Values estimated by a neural network for real and hypothetical materials (not first-principles results)

Q: What does ML-r²SCAN+rVV10 give for melt-quenched amorphous NbCaTiO<sub>x</sub> (Nb:Ca:Ti = 43:38:19) (remark: a learned potential made the glass)?
A: The mass per unit volume is 4.0 g/cm³.

Q: What does ML-r²SCAN+rVV10 give for melt-quenched amorphous AlNbBO<sub>x</sub> (Al:Nb:B = 68:16:16) (remark: a learned potential made the glass)?
A: The mass per unit volume is 3.4 g/cm³.

Task: estimate the ML-r²SCAN+rVV10 result for melt-quenched amorphous Ba-Al-O-N (cation ratio Ba:Al = 59:41, N/(N+O) = 0.5) (remark: a learned potential made the glass).
Answer: mass per unit volume 4.8 g/cm³

Task: estimate the ML-r²SCAN+rVV10 result for amorphous Zn73Zr23Ge4 oxide (remark: a learned potential made the glass).
Answer: mass per unit volume 5.5 g/cm³

Q: What does ML-r²SCAN+rVV10 give for melt-quenched amorphous SnAlZnO<sub>x</sub> (Sn:Al:Zn = 49:29:22) (remark: a learned potential made the glass)?
A: The mass per unit volume is 5.6 g/cm³.

Q: What does ML-r²SCAN+rVV10 give for melt-quenched amorphous bismuth aluminum zirconium oxide (Al/(Bi+Al+Zr) = 0.16, Zr/(Bi+Al+Zr) = 0.04) (remark: a learned potential made the glass)?
A: The mass per unit volume is 7.7 g/cm³.

Task: estimate the ML-r²SCAN+rVV10 result for melt-quenched amorphous silicon phosphorus aluminum oxide (P/(Si+P+Al) = 0.12, Al/(Si+P+Al) = 0.03) (remark: a learned potential made the glass).
Answer: mass per unit volume 2.3 g/cm³

Q: What does ML-r²SCAN+rVV10 give for amorphous Sn53Zn34In13 oxide (remark: a learned potential made the glass)?
A: The mass per unit volume is 6.4 g/cm³.

Q: What does ML-r²SCAN+rVV10 give for melt-quenched amorphous Al–Si–Te (31 at.% Al, 18 at.% Si and 51 at.% Te) (remark: a learned potential made the glass)?
A: The mass per unit volume is 4.3 g/cm³.

Task: estimate the ML-r2SCAN result for a-Fe–W–P (51 at.% Fe, 38 at.% W and 11 at.% P) (remark: a learned potential made the glass).
Answer: mass per unit volume 12.7 g/cm³

Q: What does ML-r²SCAN+rVV10 give for amorphous Al48Ti30Zr13B9 oxynitride with 20% N (remark: a learned potential made the glass)?
A: The mass per unit volume is 3.7 g/cm³.

Q: What does ML-r²SCAN+rVV10 give for melt-quenched amorphous SiSnInO<sub>x</sub> (Si:Sn:In = 46:45:9) (remark: a learned potential made the glass)?
A: The mass per unit volume is 4.5 g/cm³.